# Estimates from a network trained on simulations for possibly hypothetical materials (not first-principles results)

## Ca3InAs3 in Pnma, no. 62
ML-DFT-r2SCAN results
remark: without LO-TO splitting
top zone-centre optical mode: 248 cm^-1

## NaBaAs in P-6m2, no. 187
ML-r2SCAN+rVV10 results
remark: without LO-TO splitting
top zone-centre optical mode: 190 cm^-1

## Ag4HgP12 in P21/c, no. 14
ML-r2SCANh results
remark: without LO-TO splitting
top zone-centre optical mode: 484 cm^-1

## CsBi2O2(TiO4)(Ti2O7) in P2/c
ML-r2SCAN+U results
remark: without LO-TO splitting
top zone-centre optical mode: 1178 cm^-1

## BeTl3AgPbF8 in P21/c, no. 14
ML-DFT-r2SCAN results
remark: without LO-TO splitting
top zone-centre optical mode: 746 cm^-1

## ZnAs in Pbca
ML-DFT-r2SCAN results
remark: without LO-TO splitting
top zone-centre optical mode: 260 cm^-1

## CdSiAg4Se2S8 in P-1, no. 2
ML-DFT-r2SCAN results
remark: without LO-TO splitting
top zone-centre optical mode: 526 cm^-1

## DyMg4SiAu2 in I4/mmm, no. 139
ML-DFT-r2SCAN results
remark: without LO-TO splitting
top zone-centre optical mode: 305 cm^-1

## KLiThSe3 in Cmcm
ML-r2SCAN+rVV10 results
remark: without LO-TO splitting
top zone-centre optical mode: 353 cm^-1

## Ba2ScAlS5 in Cmc21, no. 36
ML-r2SCAN+rVV10 results
remark: without LO-TO splitting
top zone-centre optical mode: 501 cm^-1

## CaV2F8 in I422, no. 97
ML-DFT-r2SCAN results
remark: without LO-TO splitting
top zone-centre optical mode: 618 cm^-1

## Cr2GeO4 in Fddd
ML-r2SCAN+U results
remark: without LO-TO splitting
top zone-centre optical mode: 788 cm^-1